Crystal	Space group	Case	Method	Remark	Valence band maximum below the vacuum level [eV]
MnLi5O6	C2/m, No. 12	(001) surface plane	ML-r²SCAN	-	5.03
Li8Ga7SiO16	C2/m	(120) surface	ML-r²SCAN	-	3.64
TiVO4	C222_1, No. 20	(001) surface plane	ML-r²SCAN	-	5.28
HgYBiSe4	Pnma, No. 62	(001) surface plane	ML-r2SCAN+rVV10	-	5.83
Hf3ZrO8	P-4m2, No. 115	(112) surface plane	ML-r²SCAN	-	7.11
Ba4U7Al2Te21	R-3, No. 148	(0001) surface plane	ML-r2SCAN+rVV10	-	4.63
Sr3SnO	P6_3/mmc, No. 194	(11-23) surface plane	ML-r²SCAN	-	2.47
Er2O2(SeO4)	I4_1/acd, No. 142	(001) surface plane	ML-r2SCAN+rVV10	4f levels left out	7.35
BiSbO3	Cm, No. 8	(001) surface plane	ML-r2SCAN+rVV10	-	5.28
Ba3Cu3Mo4W2O24	P-1, No. 2	(100) surface plane	ML-r²SCAN	-	6.68
TlDyS2	R-3m, No. 166	(0001) surface plane	ML-r2SCAN+rVV10	4f levels left out	4.52
CsCeZnS3	Cmcm	(010) surface	ML-r²SCAN	-	1.73
AgP3Se6	C2, No. 5	(001) surface plane	ML-r2SCAN+D4	-	5.43
Y2ZrS5	Pnma, No. 62	(001) surface plane	ML-r²SCAN	-	6.56
CaLaFeO4	I4mm, No. 107	(110) surface plane	ML-r2SCAN+U	-	5.46
Y4InN5	C2/m, No. 12	(001) surface plane	ML-r²SCAN	-	3.94
GdLuZn6Ga2O12	P2_1/c, No. 14	(011) surface plane	ML-r2SCAN+rVV10	-	5.84
Rb2LiBP2	C2/m, No. 12	(010) surface plane	ML-r2SCAN+rVV10	-	2.93
germania	P6_322, No. 182	(11-21) surface plane	ML-r²SCAN	-	7.98
Sr5O2(WO3)(WO4)	P2_1, No. 4	(100) surface plane	ML-r²SCAN	-	1.86
GdYGa2O6	Pmc2_1, No. 26	(010) surface plane	ML-r²SCAN	-	6.36
K14Li8HfFe7F47	Pmmn, No. 59	(012) surface plane	ML-r²SCAN	-	5.49
CsAl3P6O20	Aea2	(010) surface	ML-r²SCAN	-	7.54
Sr2S3	I4_1md, No. 109	(100) surface plane	ML-r²SCAN	-	4.29
CaHf3TiSi2O13	P-1, No. 2	(10-1) surface plane	ML-r²SCAN	-	6.93
potassium arsenite	Cc, No. 9	(11-1) surface plane	ML-r²SCAN	-	4.78
strontium orthophosphate	R-3, No. 148	(0001) surface plane	ML-r²SCAN	-	4.55
CuBSe2	Pna21	(010) surface	ML-r²SCAN	-	5.18
Pb4Se4O13(O2)	P21	(001) surface	ML-r²SCAN	-	6.92
LiCuPSe4	I-4, No. 82	(100) surface plane	ML-r2SCAN+rVV10	-	5.50
Cd3Ga2O6	Cmcm	(001) surface	ML-r2SCAN+rVV10	-	5.90
Na2CaMgF6	P2_1/c, No. 14	(111) surface plane	ML-r²SCAN	-	8.01